# A fitted model's guesses for materials that may not exist

With ML-r2SCAN+U shifted to the HSE06 gap, we obtain for F10 Fe1 Tl1 V1 (C2/c, No. 15) a refractive index n (λ → ∞) of 1.70. Calculations on Pr1 S3 Sc1 (Pnma, No. 62) with ML-r2SCAN+rVV10 shifted to the HSE06 gap yield a refractive index n (λ → ∞) of 2.64. Calculations on Ag2 Fe2 I7 (P$\bar{1}$, No. 2) with ML-r2SCAN+rVV10 shifted to the HSE06 gap yield a refractive index n (λ → ∞) of 2.32. With ML-r2SCAN shifted to the HSE06 gap+SOC, we obtain for K2 O6 Pu1 Sr1 (Fm$\bar{3}$m, No. 225) a refractive index n (λ → ∞) of 1.99. With ML-r2SCAN shifted to the HSE06 gap, we obtain for Sc2InF9 (P-3m1) a refractive index n (λ → ∞) of 1.398. Calculations on Bi1 Gd1 Np1 O4 Se1 Zn1 (Cm, No. 8) with ML-r2SCAN shifted to the HSE06 gap yield a refractive index n (λ → ∞) of 2.66. With ML-r2SCAN+U shifted to the HSE06 gap, we obtain for Fe1 Ge1 Mg1 O4 (P4$_1$22, No. 91) a refractive index n (λ → ∞) of 1.89. With ML-r2SCAN+rVV10 shifted to the HSE06 gap, we obtain for C$_7$H$_4$CuNS$_2$ (I$\bar{4}$, No. 82) a refractive index n (λ → ∞) of 2.17. With ML-r2SCAN+rVV10 shifted to the HSE06 gap, we obtain for C$_5$H$_8$NaNO$_4$ (P1, No. 1) a refractive index n (λ → ∞) of 1.62. Calculations on N2 Ra1 Sc1 (Immm, No. 71) with ML-r2SCAN shifted to the HSE06 gap yield a refractive index n (λ → ∞) of 2.68. Calculations on F7 Fr3 H1 K1 Mg2 (Cm, No. 8) with ML-r2SCAN shifted to the HSE06 gap yield a refractive index n (λ → ∞) of 1.561. With ML-r2SCAN shifted to the HSE06 gap+SOC, we obtain for At1 Br3 K4 (Cmmm, No. 65) a refractive index n (λ → ∞) of 1.68. Calculations on Cs2 Pd1 Te2 (Pmmn, No. 59) with ML-r2SCAN+rVV10 shifted to the HSE06 gap yield a refractive index n (λ → ∞) of 2.61. Calculations on Hg1 O4 Y1 Zr1 (P4$_1$22, No. 91) with ML-r2SCAN+U shifted to the HSE06 gap yield a refractive index n (λ → ∞) of 2.15. Calculations on Mn1 O4 Ti1 (Cmmm, No. 65) with ML-r2SCAN shifted to the HSE06 gap yield a refractive index n (λ → ∞) of 2.60. Calculations on CsKRbCa2F7 (I4/mmm) with ML-r2SCAN shifted to the HSE06 gap yield a refractive index n (λ → ∞) of 1.442. With ML-r2SCAN+rVV10 shifted to the HSE06 gap, we obtain for Br1 F2 H2 I1 La2 (P4$_1$2$_1$2, No. 92) a refractive index n (λ → ∞) of 2.02. With ML-r2SCAN shifted to the HSE06 gap+SOC, we obtain for O12 Pb1 Tl4 U3 (Im$\bar{3}$m, No. 229) a refractive index n (λ → ∞) of 2.33. Calculations on Cs2 Cu1 I5 Te1 (Cm, No. 8) with ML-r2SCAN+U shifted to the HSE06 gap yield a refractive index n (λ → ∞) of 2.44. Calculations on Be3 F7 S5 Sb1 (P1, No. 1) with ML-r2SCAN+rVV10 shifted to the HSE06 gap yield a refractive index n (λ → ∞) of 1.87. Calculations on Ca1 O8 Sc4 Sr1 (R3m, No. 160) with ML-r2SCAN shifted to the HSE06 gap yield a refractive index n (λ → ∞) of 1.90. Calculations on Lu2 Ni1 O4 (Cccm, No. 66) with ML-r2SCAN+U shifted to the HSE06 gap yield a refractive index n (λ → ∞) of 2.02. Calculations on Mn3Sb2O4Br4 (Cmce) with ML-r2SCAN+U+rVV10 shifted to the HSE06 gap yield a refractive index n (λ → ∞) of 2.03. With ML-r2SCAN+U shifted to the HSE06 gap, we obtain for MnMoF6 (P-1) a refractive index n (λ → ∞) of 1.62.